Neural-network predictions for materials that may not exist

According to ML-r2SCAN meta-GGA, Pt₃Sn₈Ga (space group Pm3̄m) has a density of states at the Fermi level of 0.313 per eV per atom.

According to ML-r2SCAN meta-GGA, Y₂Pd₃CoGa₄ (space group P4̄m2) has a density of states at the Fermi level of 0.583 per eV per atom.

At the ML-r2SCAN meta-GGA level, CoRh₄Mg₂As (space group P4/mmm) shows a density of states at the Fermi level of 0.258 per eV per atom.

According to ML-r2SCAN meta-GGA, Ba₈Cu₄Pd₆RhAu₅ (space group R3̄m) has a density of states at the Fermi level of 0.301 per eV per atom.